Estimates from a network trained on simulations for possibly hypothetical materials:

- Zn18Ga5Pt2RhAu10 in I4/mmm, no. 139: ML-DFT-r2SCAN estimated band gap 0.00 eV
- SrGd2BeO5 in Pna21, no. 33: ML-r2SCAN+D4 estimated band gap 4.18 eV
- MnTi2O6 in Pbcn, no. 60: ML-DFT-r2SCAN estimated band gap 2.03 eV
- CaCuAl3Si in P4/nmm, no. 129: ML-r2SCAN+rVV10 estimated band gap 0.00 eV
- VRu3 in P63/mmc, no. 194: ML-DFT-PBEsol estimated band gap 0.00 eV
- Al3Co4Cu4SiTe16 in Imma, no. 74: ML-DFT-r2SCAN estimated band gap 0.00 eV
- Y2RhSi in Amm2, no. 38: ML-DFT-r2SCAN estimated band gap 0.00 eV
- GdAu3O6 in C2/c, no. 15: ML-DFT-r2SCAN estimated band gap 1.58 eV
- BaU2GeW2O13 in P4/mmm, no. 123: ML-r2SCAN+U estimated band gap 1.08 eV
- Y2In2Te2PdO13 in P-31c, no. 163: ML-r2SCANh estimated band gap 3.01 eV
- Li2Nb2Al3Fe2 in I4mm, no. 107: ML-DFT-r2SCAN estimated band gap 0.00 eV
- Y2PdGa in P21/m, no. 11: ML-DFT-r2SCAN estimated band gap 0.00 eV